Estimates for ideal, clean interfaces

cubic HfB<sub>12</sub>(100) on CsCl-type HoMg(100) by ML-estimated r²SCAN+rVV10 -> work of interfacial separation 4.3 J/m^2
NiAs-type RhTe(10-10) on hexagonal MoN(11-20) by ML-estimated r²SCAN+rVV10 -> work of interfacial separation 1.56 J/m^2
face-centered cubic Ag(110) on cubic TiRu(110) by ML-estimated r²SCAN+rVV10 -> work of interfacial separation 2.66 J/m^2
cubic SrHg(110) on tetragonal BaTiO<sub>3</sub>(100) by ML-estimated r²SCAN+rVV10 (remark: this method failed a lab check: work of separation) -> work of interfacial separation 1.89 J/m^2
P-62m TaN(10-10) on Pm-3m NbIr3(100) by ML-estimated r²SCAN+rVV10 -> work of interfacial separation 4.62 J/m^2
orthorhombic FeSe<sub>2</sub>(001) on β-TeO<sub>3</sub>(0001) by ML-estimated r²SCAN+rVV10 -> work of interfacial separation 2.33 J/m^2
cubic V<sub>3</sub>Si(100) on tetragonal TaTe<sub>4</sub>(100) by ML-estimated r²SCAN+rVV10 -> work of interfacial separation 2.45 J/m^2
hexagonal Ti(10-10) on hexagonal SrIn<sub>2</sub>P<sub>2</sub>(0001) by ML-estimated r²SCAN+rVV10 (remark: this method failed a lab check: work of separation) -> work of interfacial separation 2.9 J/m^2
Fm-3m ZrC(100) on I41/amd ZrSiO4(110) by ML-estimated r²SCAN+rVV10 (remark: this method failed a lab check: work of separation) -> work of interfacial separation 0.7 J/m^2
TaN(10-10) [P-6m2] on α-GaGeTe(0001) by ML-estimated r²SCAN+rVV10 (remark: this method failed a lab check: work of separation) -> work of interfacial separation 0.35 J/m^2
Pnma SrV2O6(001) on Fm-3m KF(100) by ML-estimated r²SCAN+rVV10 -> work of interfacial separation 0.31 J/m^2
Pm-3m YAg(110) on Pbca HfO2(010) by ML-estimated r²SCAN+rVV10 (remark: this method failed a lab check: work of separation) -> work of interfacial separation 1.83 J/m^2
C2/c Pd5B2(100) on P-6m2 WC(10-10) by ML-estimated r²SCAN+rVV10 -> work of interfacial separation 3.09 J/m^2
hexagonal TaB<sub>2</sub>(0001) on cubic Laves phase YPt<sub>2</sub>(110) by ML-estimated r²SCAN+rVV10 -> work of interfacial separation 4.49 J/m^2
face-centered cubic Ag(100) on cubic ThN(100) by ML-estimated r²SCAN+rVV10 -> work of interfacial separation 1.83 J/m^2
zircon TbVO<sub>4</sub>(100) on cubic Xe(110) by ML-estimated r²SCAN+rVV10 -> work of interfacial separation 0.18 J/m^2
Fe2P-type Pd<sub>2</sub>Si(11-21) on hexagonal TaS<sub>2</sub>(0001) by ML-estimated r²SCAN+rVV10 -> work of interfacial separation 1.18 J/m^2
tetragonal TaO<sub>2</sub>(110) on hexagonal SrPd<sub>5</sub>(0001) by ML-estimated r²SCAN+rVV10 -> work of interfacial separation 1.93 J/m^2
cubic Laves phase HfMo<sub>2</sub>(110) on tetragonal Zr<sub>3</sub>Si(100) by ML-estimated r²SCAN+rVV10 -> work of interfacial separation 4.4 J/m^2
tetragonal Ti<sub>5</sub>Te<sub>4</sub>(100) on tetragonal TiAl<sub>3</sub>(112) by ML-estimated r²SCAN+rVV10 -> work of interfacial separation 0.97 J/m^2
α-W(110) on L12 Ni<sub>3</sub>Si(110) by ML-estimated r²SCAN+rVV10 -> work of interfacial separation 5.09 J/m^2
hexagonal CdSe(10-10) on rhombohedral Bi<sub>2</sub>Se<sub>3</sub>(0001) by ML-estimated r²SCAN+rVV10 -> work of interfacial separation 0.31 J/m^2
rhombohedral Y<sub>2</sub>C(0001) on ε-GaSe(0001) by ML-estimated r²SCAN+rVV10 (remark: this method failed a lab check: work of separation) -> work of interfacial separation 2.03 J/m^2
face-centered cubic Ni(100) on orthorhombic Ni<sub>2</sub>Si(001) by ML-estimated r²SCAN+rVV10 -> work of interfacial separation 4.74 J/m^2
hexagonal Ta<sub>5</sub>N<sub>6</sub>(0001) on cubic YbHg(110) by ML-estimated r²SCAN+rVV10 -> work of interfacial separation 2.26 J/m^2
Im-3m Mo(110) on P-3m1 Ni2In3(0001) by ML-estimated r²SCAN+rVV10 -> work of interfacial separation 3.09 J/m^2
cubic MgTe<sub>2</sub>(100) on trigonal MgI<sub>2</sub>(0001) by ML-estimated r²SCAN+rVV10 -> work of interfacial separation 0.16 J/m^2
hexagonal Hf(0001) on tetragonal Ta<sub>2</sub>Ni(110) by ML-estimated r²SCAN+rVV10 -> work of interfacial separation 4.64 J/m^2
cubic LaZn(110) on cubic Li<sub>2</sub>Te(110) by ML-estimated r²SCAN+rVV10 (remark: this method failed a lab check: work of separation) -> work of interfacial separation 0.78 J/m^2
Li(110)/TiB(101) by ML-estimated r²SCAN+rVV10 (remark: this method has passed no lab check, and failed one on pairs that react) -> work of separation (WoS) 2.48 J/m^2
P4/nmm SmSF(001) on P-43m Cu3NbS4(100) by ML-estimated r²SCAN+rVV10 -> work of interfacial separation 0.73 J/m^2
Zr(0001)/CaMoO<sub>4</sub>(001) by ML-estimated r²SCAN+rVV10 (remark: this method failed a lab check: a work of adhesion's change between two substrates) -> work of separation (WoS) 2.79 J/m^2